Surrogate-model predictions

| formula | system | method | result |
|---|---|---|---|
| 4H-SiC | Zr atom at an interstitial site with charge +1 | surrogate HSE06 | diffusion barrier 2.35 eV |
| w-AlN | Ba_Al substitution next to Be at an Al site | surrogate HSE06 | binding energy associated with Ba_Al(+1) + Be_Al(0) → Ba_Al–Be_Al(+1) 1.38 eV |
| monoclinic HfO2 | N substituting for O next to a Cr atom at an interstitial site | ML-predicted HSE06 | complex binding energy for total charge 0 0.63 eV |
| TiO2 | mobile interstitial Pt [0], rutile | ML-estimated HSE06 | diffusion barrier 1.12 eV |
| θ-Al2O3 | one W atom in place of a host Al atom next to the Mg-on-Al substitution | ML-HSE06 | Fermi-level-dependent binding energy at the conduction band's bottom -0.49 eV |